Estimated by a model fitted to DFT

Formula & Space group & System & Method & Remark & Result \\
\hline
monoclinic HfO2 & P21/c & In_Hf-V_Hf pair & ML-predicted HSE06 & shallow levels aren't counted & transition level above valence band (-3/-5) 2.44 eV \\
3C-SiC & F-43m & Ag on C's site next to Al on C's site & ML-estimated HSE06 & shallow levels aren't counted & thermodynamic +1/0 level above the valence band 0.81 eV \\